Machine-learning estimates for possibly hypothetical materials (not simulated directly).

[ML-r²SCAN] Nb2Ti(010) surface [P2_1/m, No. 11]: surface energy = 2.20 J/m²
[ML-r2SCAN+rVV10] HgTlPF6(110) surface [Cm, No. 8]: ionization potential = 6.93 eV
[ML-r2SCAN+rVV10] AgBiSe [P4/nmm, No. 129], neutral Ag vacancy, Ag-rich conditions: formation energy = -0.02 eV
[ML-r²SCAN] W [Pm-3n, No. 223], Se at infinite dilution: heat of solution from its element = 2.69 eV
[ML-r²SCAN] glassy SiMgScOxNy (Si:Mg:Sc = 38:38:24, O:N = 77:23) (remark: a learned potential made the glass): estimated gap with tail states = 3.26 eV
[ML-r2SCAN+U] NbAlSrO5 [C2/c, No. 15]: hole mass = 3.01 m_e
[ML-r2SCAN+rVV10] BiCo2Sc13Se11 [Pm, No. 6]: estimated band gap = 0.00 eV
[ML-r2SCAN+rVV10 with HSE06 band edges] Fd-3m LaMg2(100) on Pnma Ca3SiO(100) (remark: this method failed a lab check): electron barrier = 0.48 eV